Surrogate-model predictions

crystal	space group	case	theory	result
CaF2	Fm-3m	interstitial Cr next to interstitial Ni	surrogate HSE06	binding energy (positive if they attract) (Cr_i(-1) + Ni_i(0) → Cr_i–Ni_i(-1)) 0.64 eV
zinc-blende AlAs	F-43m	Sn in place of one Al atom next to Ta in place of one Al atom	estimated HSE06	binding energy (positive if they attract) (Fermi level at the conduction band's bottom) 0.12 eV
InGaZnO4	P2/m	F in place of one O atom paired with Hf at a Zn site, an ordered alloy	ML-HSE06	complex binding energy, F_O(+1) + Hf_Zn(+2) → F_O–Hf_Zn(+3) -0.69 eV
diamond cubic Si	-	Ag_Si-C_i complex	estimated HSE06	charge-conserving binding energy for Ag_Si(-1) + C_i(0) → Ag_Si–C_i(-1) 1.6 eV
bulk hexagonal BN	-	nearest-neighbor pair of molybdenum substituting for boron and a magnesium atom occupying a boron site	ML-estimated HSE06	binding energy for all-neutral constituents 3.15 eV
wurtzite GaN	-	sulfur substituting for nitrogen next to a copper interstitial	ML-predicted HSE06	binding energy at E_F = mid-gap -0.35 eV
zinc-blende GaP	F-43m	F atom occupying a P site next to a Ta atom occupying a Ga site	estimated HSE06	fixed-charge binding energy (q = 0) 1.27 eV
theta-Al2O3	-	Na-on-Al substitution immediately neighbouring an empty Al lattice site	estimated HSE06	pair binding energy for a Fermi level at the conduction band's bottom -1.79 eV
wurtzite AlN	-	As on Al's site next to interstitial Na	ML-HSE06	binding energy for all-neutral constituents 1.73 eV
β-Ga2O3	C2/m	F on O's site next to Mo on Ga's site	ML-estimated HSE06	binding energy (positive if they attract) (F_O(+1) + Mo_Ga(+3) → F_O–Mo_Ga(+4)) -1.34 eV
rhombohedral LaAlO3	-	complex of Sb on the Al site and Si replacing an Al atom	estimated HSE06	binding energy with the Fermi level at mid-gap -0.15 eV
HfSiO4	I41/amd	Br atom occupying an O site paired with Ga replacing an O atom	estimated HSE06	complex binding energy for total charge +1 0.94 eV
wurtzite ZnO	P63mc	1NN complex of the Y_Zn substitutional defect with Cu at a site normally held by Zn	ML-predicted HSE06	binding energy of the pair in charge state 0 0.41 eV
bulk 2H-MoS2	-	K substituting for Mo paired with a Nb_Mo substitution	ML-predicted HSE06	defect-pair binding energy for K_Mo(0) + Nb_Mo(-1) → K_Mo–Nb_Mo(-1) 0.28 eV
bixbyite Y2O3	-	Se on O's site next to interstitial K	ML-HSE06	binding energy, neutral complex from neutral partners 0.36 eV
ZrSiO4	I41/amd	Al on Si's site next to Cu on Zr's site	ML-HSE06	binding energy of the 0 complex 0.95 eV
diamond-cubic Ge	Fd-3m	Zn at a site normally held by Ge paired with one In atom in place of a host Ge atom at nearest-neighbour distance	surrogate HSE06	binding energy (positive if they attract) (In_Ge(-1) + Zn_Ge(-2) + h⁺ → In_Ge–Zn_Ge(-2)) -0.27 eV
HfZrO4	Pc	In at a site normally held by Zr with Zr at a site normally held by Hf as its nearest neighbour, an ordered alloy	ML-HSE06	charge-conserving binding energy for In_Zr(0) + Zr_Hf(0) → In_Zr–Zr_Hf(0) 0.04 eV
ceria (CeO2)	-	Zn_Ce-V_Ce pair	surrogate HSE06	binding energy (positive if they attract) (Zn_Ce(-2) + v_Ce(-1) → Zn_Ce–v_Ce(-3)) 0.65 eV
2H-WSe2	-	extra, interstitial C atom next to a Li interstitial	surrogate HSE06	binding energy associated with C_i(-1) + Li_i(+1) + e⁻ → C_i–Li_i(-1) 0.96 eV
zinc-blende GaAs	-	nitrogen replacing an arsenic atom next to zirconium substituting for gallium	ML-HSE06	neutral binding energy 0.43 eV
m-ZrO2	-	complex of fluorine on the oxygen site and an extra, interstitial oxygen atom	estimated HSE06	binding energy (positive if they attract) (Fermi level at the host's own trapped hole's level) -0.98 eV
β-Si3N4	P63/m	complex of Hf at a Si site and interstitial K	ML-predicted HSE06	energy gain upon Hf_Si(-1) + K_i(-1) → Hf_Si–K_i(-2) 0.77 eV
α-quartz SiO2	-	substitutional Na on the Si sublattice paired with substitutional Y on the Si sublattice	ML-predicted HSE06	binding energy (positive if they attract) (between neutral defects) 2.78 eV
zinc-blende ZnTe	-	Y on Zn's site next to interstitial Cl	ML-estimated HSE06	pair binding energy at total charge +2 0.06 eV
C	Fd-3m	one Ge atom in place of a host C atom immediately neighbouring one Mo atom in place of a host C atom	ML-HSE06	stabilization energy of the pair in Ge_C(0) + Mo_C(+2) → Ge_C–Mo_C(+2) -0.79 eV
c-In2O3	-	Ca_In-Ta_In pair	ML-predicted HSE06	equilibrium binding energy at the conduction band's bottom 0.99 eV
sinoite (Si2N2O)	-	nearest-neighbour pair of F substituting for O and a single Ag atom replacing Si	surrogate HSE06	energy lowering upon pairing, Ag_Si(0) + F_O(+1) → Ag_Si–F_O(+1) 1.48 eV
zinc-blende SiGe	-	one As atom in place of a host Si atom as a nearest neighbour of Ta occupying one Ge site, an ordered alloy	surrogate HSE06	binding energy (positive if they attract) (As_Si(+1) + Ta_Ge(+1) → As_Si–Ta_Ge(+2)) -0.18 eV
rock-salt MgO	-	N on O's site next to Y on Mg's site	surrogate HSE06	binding energy, neutral complex from neutral partners 4.8 eV
cassiterite (SnO2)	-	nearest-neighbour configuration of the Al_Sn substitutional defect and a single S atom replacing O	ML-predicted HSE06	complex binding energy, Al_Sn(-1) + S_O(+2) → Al_Sn–S_O(+1) 1.59 eV
CuAu-type InGaAs2	-	nearest-neighbour pair of Re on the In sublattice and Re occupying one In site, an ordered alloy	estimated HSE06	pair binding energy at total charge 0 0.33 eV